formula; theory; remark; estimated Tauc gap [eV]
a-Li0.6Si0.24Al0.16O1.02; ML-r²SCAN with HSE06's shift; "a learned potential made the glass; this method failed a lab check"; 5.90
a-Nb0.81Zr0.19O2.405; ML-r²SCAN with HSE06's shift; "a learned potential made the glass; this method failed a lab check"; 4.20
a-As0.28Te0.09Se0.05S0.58; ML-r²SCAN with HSE06's shift; "a learned potential made the glass; this method failed a lab check"; 1.65
amorphous Ni79B12Al9 oxide; ML-r²SCAN with HSE06's shift; "a learned potential made the glass; this method failed a lab check"; 4.15
a-Ta0.83Ti0.17O2.415; ML-r²SCAN with HSE06's shift; "a learned potential made the glass; this method failed a lab check"; 4.46
amorphous Ca85Si15 oxide; ML-r²SCAN with HSE06's shift; "a learned potential made the glass; this method failed a lab check"; 4.81
a-Zr0.41La0.33Hf0.26O1.835; ML-r²SCAN with HSE06's shift; "a learned potential made the glass; this method failed a lab check"; 5.27
a-Ti0.5Nb0.29La0.21O2.04; ML-r²SCAN with HSE06's shift; "a learned potential made the glass; this method failed a lab check"; 4.22
amorphous Sb35As27Te38; ML-r²SCAN with HSE06's shift; "a learned potential made the glass; this method failed a lab check"; 0.52
amorphous La57Te43 oxide; ML-r²SCAN with HSE06's shift; "a learned potential made the glass; this method failed a lab check"; 3.81
Bi0.54Ag0.38As0.08 metallic glass; ML-r²SCAN with HSE06's shift; "a learned potential made the glass; this method failed a lab check"; 1.03
amorphous Si79Ir21 oxynitride with 58% N; ML-r²SCAN with HSE06's shift; "a learned potential made the glass; this method failed a lab check"; 3.78
amorphous Ta60Zn27Nb13 oxide; ML-r²SCAN with HSE06's shift; "a learned potential made the glass; this method failed a lab check"; 4.51
a-Ga0.32Te0.63Se0.05; ML-r²SCAN with HSE06's shift; "a learned potential made the glass; this method failed a lab check"; 0.81
amorphous Ti72Al28 oxide; ML-r²SCAN with HSE06's shift; "a learned potential made the glass; this method failed a lab check"; 4.08
a-Hf0.69Si0.26Zr0.05O2; ML-r²SCAN with HSE06's shift; "a learned potential made the glass; this method failed a lab check"; 5.64
a-As0.16Te0.61Se0.23; ML-r²SCAN with HSE06's shift; "a learned potential made the glass; this method failed a lab check"; 0.67
a-SiCaOxNy (Si:Ca = 76:24, O:N = 41:59); ML-r²SCAN with HSE06's shift; "a learned potential made the glass; this method failed a lab check"; 4.94
amorphous Hf76Nb13Ta11 oxide; ML-r²SCAN with HSE06's shift; "a learned potential made the glass; this method failed a lab check"; 4.48
a-Mg–Sb–Se (20 at.% Mg, 40 at.% Sb and 40 at.% Se); ML-r²SCAN with HSE06's shift; "a learned potential made the glass; this method failed a lab check"; 1.06
amorphous Bi54Y46 oxide; ML-r²SCAN with HSE06's shift; "a learned potential made the glass; this method failed a lab check"; 3.31
a-As0.06Te0.66S0.28; ML-r²SCAN with HSE06's shift; "a learned potential made the glass; this method failed a lab check"; 0.61
a-ZrOxNy (O:N = 54:46); ML-r²SCAN with HSE06's shift; "a learned potential made the glass; this method failed a lab check"; 3.02
a-Si0.73Zr0.18Ge0.09O2; ML-r²SCAN with HSE06's shift; "a learned potential made the glass; this method failed a lab check"; 6.07